Machine-learning estimates for possibly hypothetical materials

Calculations on 1L-BiOBr contacted by ZrSiTe with ML-r2SCAN+rVV10 with HSE06 band edges (remark: this method failed a lab check) yield an electron injection barrier of 0.0 eV.
Calculations on 1L-PbI<sub>2</sub> contacted by Ni(100) with ML-r2SCAN+rVV10 with HSE06 band edges (remark: this method failed a lab check) yield an electron injection barrier of 1.0 eV.
With ML-r2SCAN+rVV10 with HSE06 band edges, we obtain for 1L-PdSe<sub>2</sub> contacted by Cu<sub>3</sub>Au(111) (remark: this method failed a lab check) an electron injection barrier of 0.9 eV.
Calculations on 1L-α-In<sub>2</sub>Se<sub>3</sub> (tetrahedral In down) contacted by NbC(100) with ML-r2SCAN+rVV10 with HSE06 band edges (remark: this method failed a lab check) yield an electron injection barrier of 0.0 eV.
With ML-r2SCAN+rVV10 with HSE06 band edges, we obtain for monolayer HfSe2 on Zr(0001) (remark: this method failed a lab check) an electron injection barrier of 0.2 eV.
With ML-r2SCAN+rVV10 with HSE06 band edges, we obtain for monolayer SnSe2 on Zn(10-10) (remark: this method failed a lab check) an electron injection barrier of 0.1 eV.
With ML-r2SCAN+rVV10 with HSE06 band edges, we obtain for 1L-GeSe contacted by Ni(100) (remark: this method failed a lab check) an electron injection barrier of 0.8 eV.
With ML-r2SCAN+rVV10 with HSE06 band edges, we obtain for 1L-WSe<sub>2</sub> contacted by TaN(110) (remark: this method failed a lab check) an electron injection barrier of 0.5 eV.